Estimates, from a fitted model

# ML-estimated volume per atom [Å³]; ML-estimated highest zone-centre phonon frequency [cm-1]; ML-estimated compression modulus [gigapascals]
BaNb₂Bi₂O₉: 13.96, 848, 91
Ca₂H₁₀C₇O₅: 9.67, 3064, 27.5
Na₂Co₇Se₄Rb₄O₁₄: 16.12, 756, 48.5
Ca3Sm8B6: 25.3, 435, 45.5
Hf₀.₅Sn₀.₅Ag₂S₃: 21.7, 368, 52
HgH₉C₄OBr₂: 12.35, 3197, 11.1
RbLu₂Cu₃Se₅: 22.7, 215, 48.5
AlMoP₁.₇As₀.₃O₉: 13.30, 1255, 27.0
GdPdCo: 17.50, 224, 108
TiLaOsO: 17.08, 486, 137
Ba₅CaP₃HCO₁₆: 14.83, 1738, 70
Cu2TeO3F2: 12.79, 754, 60
K₂NaH₁₀ClO₁₀: 10.88, 3165, 22.3
Pr₂Au₅Cl₂₁: 28.3, 387, 14.0
Ta₂ScVO₆: 11.57, 745, 181
In₇H₉IN: 18.10, 1827, 25.6